# ML estimates for known or invented materials (not simulated directly)

Calculations on CdSbAs (space group P4̄2₁c) with ML-HSEsol (remark: without LO-TO splitting) yield a top optical phonon of 218 cm⁻¹.
With ML-r²SCAN, we obtain for Pt₆Rh₂P₃ (space group I4₁md) (remark: without LO-TO splitting) a top optical phonon of 429 cm⁻¹.
With ML-r²SCAN, we obtain for samarium oxide fluoride (space group P4/nmm) (remark: without LO-TO splitting) a top optical phonon of 515 cm⁻¹.
Calculations on Sc8Si3C3 (space group P31m) with ML-r2SCAN+rVV10 (remark: without LO-TO splitting) yield a top optical phonon of 569 cm⁻¹.
Calculations on Sc2CoS4 (space group Fd-3m) with ML-r2SCAN+rVV10 (remark: without LO-TO splitting) yield a top optical phonon of 372 cm⁻¹.
Calculations on Ba₃OTe₂ (space group P4/nmm) with ML-r²SCAN (remark: without LO-TO splitting) yield a top optical phonon of 325 cm⁻¹.
Calculations on Pd4Sc3Zr7Ir8Cu3Sn6Sb4 (space group Cm) with ML-r²SCAN (remark: without LO-TO splitting) yield a top optical phonon of 253 cm⁻¹.
Calculations on Pd₃NiSrO₈ (space group R3̄m) with ML-r2SCAN+U (remark: without LO-TO splitting) yield a top optical phonon of 585 cm⁻¹.
With ML-r2SCAN+rVV10, we obtain for Rb3P (space group P63/mmc) (remark: without LO-TO splitting) a top optical phonon of 164 cm⁻¹.
With ML-r²SCAN, we obtain for Sn₃Tl₄O₁₂ (space group P1̄) (remark: without LO-TO splitting) a top optical phonon of 675 cm⁻¹.
With ML-r2SCAN+rVV10, we obtain for Bi₈Zn₁₆YCa₇As₈ (space group P2₁/c) (remark: without LO-TO splitting) a top optical phonon of 246 cm⁻¹.
With ML-r2SCAN+U, we obtain for ZnKTeO₆ (space group C2) (remark: without LO-TO splitting) a top optical phonon of 744 cm⁻¹.
Calculations on Fe2RhGaO4 (space group C2) with ML-r²SCAN (remark: without LO-TO splitting) yield a top optical phonon of 626 cm⁻¹.
Calculations on Mn₂P₁₄IrW (space group R3c) with ML-r²SCAN (remark: without LO-TO splitting) yield a top optical phonon of 498 cm⁻¹.
With ML-r²SCAN, we obtain for WPa₄Sr₇F₄₄ (space group P1) (remark: without LO-TO splitting) a top optical phonon of 654 cm⁻¹.
With ML-r²SCAN, we obtain for Ba₃Si₂BAs₅ (space group P2₁/c) (remark: without LO-TO splitting) a top optical phonon of 731 cm⁻¹.
Calculations on GaHgEr (space group P6₃mc) with ML-r²SCAN (remark: without LO-TO splitting) yield a top optical phonon of 181 cm⁻¹.
With ML-r²SCAN, we obtain for SnTi₂Ca₂O₈ (space group C2/m) (remark: without LO-TO splitting) a top optical phonon of 687 cm⁻¹.
With ML-r²SCAN, we obtain for Ba2H2CoO2Se2 (space group P-1) (remark: without LO-TO splitting) a top optical phonon of 3379 cm⁻¹.
Calculations on InCu₂AmO₄ (space group P3̄m1) with ML-r²SCAN (remark: without LO-TO splitting) yield a top optical phonon of 676 cm⁻¹.
Calculations on Al₁₀Li₂H₆O₁₉ (space group P2₁/c) with ML-r²SCAN (remark: without LO-TO splitting) yield a top optical phonon of 2810 cm⁻¹.
Calculations on ZnMg₂S₃ (space group Cc) with ML-HSEsol (remark: without LO-TO splitting) yield a top optical phonon of 363 cm⁻¹.
With ML-r2SCAN+rVV10, we obtain for SnAcKS₄ (space group P2₁2₁2₁) (remark: without LO-TO splitting) a top optical phonon of 382 cm⁻¹.
With ML-r²SCAN, we obtain for Li6WO6 (space group R-3m) (remark: without LO-TO splitting) a top optical phonon of 805 cm⁻¹.